Surrogate-model predictions

hexagonal GaN, (Mn_Ga + Na_i) complex
functional: surrogate hybrid DFT (HSE06)
binding energy Eb for Mn_Ga^{-} + Na_i^{+} → (Mn_Ga-Na_i)^{0} (> 0 is attractive): 0.67 eV

InGaZnO4 (space group P2/m), (Ca_Ga + La_Zn) complex, an ordered alloy
functional: surrogate hybrid DFT (HSE06)
binding energy Eb for Fermi level at the valence band maximum (> 0 is attractive): 0.01 eV

baddeleyite-type HfO2, (Ba_Hf + Fe_i) complex
functional: estimated hybrid DFT (HSE06)
binding energy Eb for Fermi level at the host's own trapped hole's level (> 0 is attractive): -0.28 eV

C (space group Fd-3m), (S_C + Li_i) complex
functional: ML-predicted hybrid DFT (HSE06)
binding energy Eb for neutral defects (> 0 is attractive): 2.78 eV

2H-AlN, (Mo_Al + Zn_Al) complex
functional: ML-estimated hybrid DFT (HSE06)
binding energy Eb for Mo_Al^{2+} + Zn_Al^{-} → (Mo_Al-Zn_Al)^{+} (> 0 is attractive): 1.11 eV

monoclinic Ga2O3, (Co_i + Cu_i) complex
functional: ML-estimated hybrid DFT (HSE06)
binding energy Eb for neutral defects (> 0 is attractive): 0.9 eV

4H-SiC, (As_Si + Co_Si) complex
functional: estimated hybrid DFT (HSE06)
binding energy Eb for Fermi level in the middle of the gap (> 0 is attractive): 0.5 eV

tetragonal SrTiO3, germanium hopping between interstitial positions, neutral
functional: ML-hybrid DFT (HSE06)
migration barrier: 0.94 eV

α-quartz SiO2 (space group P3_221), (Ag_Si + N_O) complex
functional: estimated hybrid DFT (HSE06)
binding energy Eb for Ag_Si^{-} + N_O^{0} → (Ag_Si-N_O)^{-} (> 0 is attractive): 2.64 eV

h-BN, (Ca_B + F_N) complex
functional: estimated hybrid DFT (HSE06)
binding energy Eb for Ca_B^{-} + F_N^{0} → (Ca_B-F_N)^{-} (> 0 is attractive): 2.93 eV

alpha-Al2O3, (Be_Al + Hf_Al) complex
functional: ML-estimated hybrid DFT (HSE06)
remark: shallow levels aren't counted
(-/2-) charge transition level above the VBM: 7.75 eV

monoclinic ZrO2 (space group P2_1/c), (Sn_Zr + W_Zr) complex
functional: estimated hybrid DFT (HSE06)
remark: shallow levels aren't counted
(2+/+) charge transition level above the VBM: 3.03 eV

HfZrO4 (space group Pc), (B_Hf + Cu_Zr) complex, an ordered alloy
functional: surrogate hybrid DFT (HSE06)
binding energy Eb for B_Hf^{0} + Cu_Zr^{0} → (B_Hf-Cu_Zr)^{0} (> 0 is attractive): 1.32 eV

Si2N2O (space group Cmc21), As on Si's site next to interstitial Li
functional: estimated hybrid DFT (HSE06)
remark: shallow levels aren't counted
(2+/0) charge transition level below the CBM: 3.95 eV

quartz-type GeO2, (Ca_Ge + F_O) complex
functional: surrogate hybrid DFT (HSE06)
binding energy Eb for Ca_Ge^{2-} + F_O^{+} → (Ca_Ge-F_O)^{-} (> 0 is attractive): 2.97 eV

diamond cubic Si (space group Fd-3m), (C_i + Ni_i) complex
functional: ML-predicted hybrid DFT (HSE06)
binding energy Eb for C_i^{0} + Ni_i^{0} → (C_i-Ni_i)^{0} (> 0 is attractive): 0.88 eV

diamond-cubic Ge (space group Fd-3m), Bi on Ge's site next to Pt on Ge's site
functional: surrogate hybrid DFT (HSE06)
binding energy Eb for Bi_Ge^{+} + Pt_Ge^{-} → (Bi_Ge-Pt_Ge)^{0} (> 0 is attractive): 0.45 eV

wurtzite BeO (space group P6_3mc), (B_Be + Co_i) complex
functional: ML-hybrid DFT (HSE06)
remark: shallow levels aren't counted
(2-/3-) charge transition level above the VBM: 8.68 eV

zinc-blende GaSb, titanium hopping between interstitial positions, +2 charge state
functional: ML-DFT (r2SCAN)
migration barrier: 1.2 eV

ZrSiO4 (space group I4_1/amd), (C_O + F_O) complex
functional: estimated hybrid DFT (HSE06)
remark: shallow levels aren't counted
(5+/3+) charge transition level above the VBM: 1.99 eV

cassiterite (SnO2), (Cd_Sn + Sb_Sn) complex
functional: estimated hybrid DFT (HSE06)
remark: shallow levels aren't counted
(+/0) charge transition level above the VBM: 0.46 eV

HfSiO4 (space group I41/amd), Ti on Si's site next to Zr on Hf's site
functional: ML-hybrid DFT (HSE06)
binding energy Eb for Ti_Si^{2+} + Zr_Hf^{0} → (Ti_Si-Zr_Hf)^{2+} (> 0 is attractive): 0.04 eV

zinc-blende InP (space group F-43m), Cl on P's site next to Cl on P's site
functional: ML-estimated hybrid DFT (HSE06)
binding energy Eb for Cl_P^{+} + Cl_P^{+} → (Cl_P-Cl_P)^{2+} (> 0 is attractive): 0.51 eV

CdTe (space group F-43m), Mo migration by the interstitial mechanism, zinc-blende, charge 0
functional: ML-estimated hybrid DFT (HSE06)
migration barrier: 0.8 eV